# Output of a DFT surrogate for real and hypothetical materials (not calculations)

amorphous W oxynitride with 40% N by ML-r2SCAN+rVV10 (remark: a learned potential made the glass) → dens. 7.66 g/cm^3
amorphous Si86Ni5La5Mg4 oxynitride with 20% N by ML-r2SCAN+rVV10 (remark: a learned potential made the glass) → dens. 2.80 g/cm^3
amorphous Ta18Sn15Te43Se24 by ML-r2SCAN+rVV10 (remark: a learned potential made the glass) → dens. 6.46 g/cm^3
AlSb metallic glass (atomic ratio Al:Sb = 83:17) by ML-r2SCAN+rVV10 (remark: a learned potential made the glass) → dens. 4.04 g/cm^3
amorphous Si61Ti39 oxide by ML-r2SCAN+rVV10 (remark: a learned potential made the glass) → dens. 2.68 g/cm^3
TaAuTi metallic glass (atomic ratio Ta:Au:Ti = 61:33:6) by ML-r²SCAN (remark: a learned potential made the glass) → dens. 15.98 g/cm^3
amorphous O62Te24B14 oxide by ML-r2SCAN+rVV10 (remark: a learned potential made the glass) → dens. 4.57 g/cm^3
a-GaSbS (atomic ratio Ga:Sb:S = 15:21:64) by ML-r2SCAN+rVV10 (remark: a learned potential made the glass) → dens. 3.64 g/cm^3
CoBiB metallic glass (atomic ratio Co:Bi:B = 62:16:22) by ML-r²SCAN (remark: a learned potential made the glass) → dens. 9.15 g/cm^3
a-InGeS (atomic ratio In:Ge:S = 24:22:54) by ML-r2SCAN+rVV10 (remark: a learned potential made the glass) → dens. 4.20 g/cm^3
a-GeSbSe (atomic ratio Ge:Sb:Se = 36:30:34) by ML-r2SCAN+rVV10 (remark: a learned potential made the glass) → dens. 5.28 g/cm^3
a-Sn–Ga–In–O (22.1 at.% Sn, 10.7 at.% Ga, 2.8 at.% In and 64.4 at.% O) by ML-r2SCAN+rVV10 (remark: a learned potential made the glass) → dens. 6.32 g/cm^3
amorphous Si72B28 oxynitride with 73% N by ML-r2SCAN+rVV10 (remark: a learned potential made the glass) → dens. 2.70 g/cm^3
amorphous Nb30Pd6Te64 by ML-r2SCAN+rVV10 (remark: a learned potential made the glass) → dens. 6.00 g/cm^3
a-Zn–Al–Ge–In–O (20 at.% Zn, 17.4 at.% Al, 3 at.% Ge, 3 at.% In and 56.6 at.% O) by ML-r2SCAN+rVV10 (remark: a learned potential made the glass) → dens. 4.52 g/cm^3
FeGeP metallic glass (atomic ratio Fe:Ge:P = 73:17:10) by ML-r²SCAN (remark: a learned potential made the glass) → dens. 7.46 g/cm^3
a-Ti–Nb–O (28.4 at.% Ti, 4.2 at.% Nb and 67.4 at.% O) by ML-r2SCAN+rVV10 (remark: a learned potential made the glass) → dens. 4.06 g/cm^3
a-Hf–Ga–Sn–In–O (19.9 at.% Hf, 5.9 at.% Ga, 5.2 at.% Sn, 3.8 at.% In and 65 at.% O) by ML-r2SCAN+rVV10 (remark: a learned potential made the glass) → dens. 8.11 g/cm^3
amorphous Al39Ga30Sn17P14 oxide by ML-r2SCAN+rVV10 (remark: a learned potential made the glass) → dens. 4.30 g/cm^3
a-SrGeSe (atomic ratio Sr:Ge:Se = 10:26:64) by ML-r2SCAN+rVV10 (remark: a learned potential made the glass) → dens. 4.30 g/cm^3
a-Hf–K–Ti–Mg–O (19.5 at.% Hf, 11.2 at.% K, 6.4 at.% Ti, 2.8 at.% Mg and 60.2 at.% O) by ML-r2SCAN+rVV10 (remark: a learned potential made the glass) → dens. 6.40 g/cm^3
amorphous Pb39Zr32Mg15Bi14 oxide by ML-r2SCAN+rVV10 (remark: a learned potential made the glass) → dens. 6.86 g/cm^3
a-In–W–Ta–Nb–O (13.3 at.% In, 10.8 at.% W, 3.4 at.% Ta, 3.4 at.% Nb and 69.2 at.% O) by ML-r2SCAN+rVV10 (remark: a learned potential made the glass) → dens. 6.38 g/cm^3
a-Si–Ca–La–O (25.6 at.% Si, 5.8 at.% Ca, 4.7 at.% La and 64 at.% O) by ML-r2SCAN+rVV10 (remark: a learned potential made the glass) → dens. 3.07 g/cm^3